Compound & Space group & System & Theory & Remark & Result \\
\hline
monoclinic Ca$_{2}$Ta(PO$_{4}$)$_{3}$ & C2/m & 300 K & ML-DFT (r2SCAN) & - & median τ$_{ph}$ (heat carriers) 1.69 ps \\
monoclinic Dy$_{2}$Mg$_{2}$Zr$_{3}$Mn$_{2}$S$_{13}$ & C2/m & - & ML-r2SCAN+rVV10 & 4f levels left out & estimated direct-gap volume deformation potential a$_{V}$ 3.17 eV \\
monoclinic Ca$_{2}$Mo$_{2}$SeCl$_{6}$O$_{4}$ & Cc & - & ML-r2SCAN + SOC & - & conduction band spin-splitting energy 0.2 meV \\
BeInB2AsSe4 & P1 & - & ML-DFT (r2SCAN) & - & estimated smallest valence-to-conduction band separation at the same k-point 2.16 eV \\
cubic LiBeBi & F-43m & - & ML-r2SCAN+rVV10 and r2SCAN & - & frequency of the strongest IR mode 321 cm^-1 \\
orthorhombic BaSc$_{2}$In$_{3}$ & Cmcm & - & ML-DFT (r2SCAN) & - & Im ε$_{inter}$ at ħω = 1 eV 28.0 \\
La3Ce2Ag5H4S8 & P1 & - & ML-DFT (r2SCAN) & - & phonon contribution to the Helmholtz free energy (T = 600 K) -133 meV atom⁻¹ \\
Mg2(SO4)S & C2/m & at 300 K & ML-DFT (r2SCAN) & - & tunnelling contribution as a percentage of thermal conductivity 3.3 \\
tetragonal Pu$_{5}$Ti$_{2}$Sb & I4/mcm & - & ML-DFT (r2SCAN) & - & bulk modulus (K) 55 GPa \\
tetragonal Y$_{16}$Al$_{9}$Sn$_{3}$Pd$_{3}$Pt & P4/mmm & - & ML-DFT (r2SCAN) & - & cohesive energy 4.63 eV per atom \\
hexagonal GaAg$_{3}$ & P6$_{3}$/mmc & (10-10) surface plane & ML-DFT (r2SCAN) & - & average surface stress (f$_{xx}$ + f$_{yy}$)/2 (positive in tension) 1.19 N/m \\
trigonal V$_{24}$Ni$_{8}$Sn$_{16}$Mo$_{12}$W$_{5}$ & P3m1 & - & ML-DFT (r2SCAN) & - & Im ε$_{inter}$ at ħω = 2 eV 27.1 \\